Throughout this document, values are a machine-learned model's estimates of what the named functional would produce, not calculations or measurements. Some random noise has been added.

ML-estimated HSE06 | an interstitial H atom next to H occupying one O site in rutile GeO2 | binding energy (separated minus paired, all defects neutral) | 1.08 eV
Question: For the Co(0001)/fluorite-type CeO2(111) boundary decorated with 7.9e14 H atoms per square centimetre (remark: this method failed a lab check: a work of adhesion's change between two substrates), what is the relaxed adhesion energy (work per area to split the interface, minimized over which surface keeps the impurity) in ML-estimated r2SCAN+rVV10? Answer: about 1.08 J/m2.
The defect-pair binding energy for substitutional Hf on the Si site adjacent to Au at a site normally held by Si in SiGe (F-43m) (remark: all defects neutral), according to ML-estimated HSE06, is 0.96 eV.
For the Ni2Ge (Co2Si type)/Si(110) heterointerface hosting Mg substituting for Si (remark: an idealized interface), the bulk-to-interface transfer energy (dopant energy at the best interface site minus that in the semiconductor) expected from ML-estimated r2SCAN is about -3.1 eV.
The ML-estimated HSE06 prediction for the neutral complex binding energy of a pair of adjacent defects in fluorite CaF2 comprising the Zr_i defect and As at a site normally held by F is 6.2 eV.
Next is the first-neighbour pair formed by an adsorbed Co atom and a single Cu adatom in monolayer MoS2, where ML-estimated HSE06 puts the pair binding energy (neutral charge states, negative if unbound) at 0.9 eV.
For the defect-pair binding energy (all species neutral, positive for attraction) for Pt occupying one Mo site and Sb occupying one S site in adjacent positions in the bulk 2H-MoS2 lattice, the ML-estimated HSE06 value is about 0.87 eV.
